Mn₃Si₇Se₂₀ (#65)
functional: ML-r2SCAN
predicted band gap: 0.00 eV

LiFe(TeO₄)₂ (#146)
functional: ML-r2SCAN+U
predicted band gap: 2.09 eV

Sc2Al4C3O3 (P-6m2)
functional: ML-r2SCAN
predicted band gap: 0.82 eV

ScTi4N4 (I4/m)
functional: ML-r2SCAN
predicted band gap: 0.00 eV

Sm₄TaN₅ (#12)
functional: ML-r2SCAN
remark: 4f levels left out
predicted band gap: 0.00 eV

Ca2HfH8 (Imm2)
functional: ML-r2SCAN
predicted band gap: 2.52 eV

GdUSe₄ (#44)
functional: ML-r2SCAN
predicted band gap: 0.00 eV

IrY₃₁Sb₃₂ (#5)
functional: ML-r2SCAN+rVV10
predicted band gap: 0.00 eV

calcium selenate (#63)
functional: ML-r2SCAN+rVV10
predicted band gap: 4.54 eV

Mn₂₃Be₆ (#160)
functional: ML-r2SCAN
predicted band gap: 0.00 eV

BaMg9Ag3 (C2/m)
functional: ML-r2SCAN
predicted band gap: 0.00 eV

La₃AlO₅ (#123)
functional: ML-r2SCAN
predicted band gap: 0.00 eV

K₂NbO₅ (#84)
functional: ML-r2SCAN
predicted band gap: 2.69 eV

YScZrZnC3N (P-6m2)
functional: ML-PBEsol
predicted band gap: 0.00 eV

Hf₅Sn₃Ge₃Pt₅Se₂ (#123)
functional: ML-r2SCAN
predicted band gap: 0.00 eV

AlY₃Ho₈ (#160)
functional: ML-r2SCAN
remark: 4f levels left out
predicted band gap: 0.00 eV

Ca2Si5Ir5 (P-6m2)
functional: ML-r2SCAN
predicted band gap: 0.00 eV

TaSi (#2)
functional: ML-r2SCAN
predicted band gap: 0.00 eV

Ra₃Mg₈Ir₃Rh₃O₂₀ (#149)
functional: ML-r2SCAN
predicted band gap: 1.45 eV

ZrTiSi₂ (#11)
functional: ML-r2SCAN
predicted band gap: 0.00 eV

CsIn₂AsTe₂ (#115)
functional: ML-r2SCAN+rVV10
predicted band gap: 0.72 eV

Ca₆La₄Si₃C₃O₂₄ (#142)
functional: ML-r2SCAN
predicted band gap: 4.69 eV

PdAsFeO₄ (#10)
functional: ML-r2SCAN+U
predicted band gap: 0.44 eV

Mg₄CdZnCaO₇ (#160)
functional: ML-r2SCAN+U
predicted band gap: 2.38 eV